1. HfCuIrPt (Pmmm): ML-r2SCAN ε$_2$ at 633 nm 32.9
2. La$_2$Ir (C2/m): ML-r²SCAN+rVV10 ε$_2$ at 633 nm 14.7
3. HfMn (P21/m): ML-r2SCAN ε$_2$ at 633 nm 20.6
4. CoNiP$_4$ (P2/m): ML-r2SCAN ε$_2$ at 633 nm 17.2
5. YMgZn$_{17}$ (R3m): ML-r2SCAN ε$_2$ at 633 nm 36.6
6. La$_2$Ni$_4$Ga$_3$ (Cmce): ML-r2SCAN ε$_2$ at 633 nm 20.8
7. BeRu$_2$Ga$_2$C (P4/mmm): ML-r2SCAN ε$_2$ at 633 nm 16.7
8. La$_5$In$_2$Si$_2$ (Cmce): ML-r2SCAN ε$_2$ at 633 nm 16.9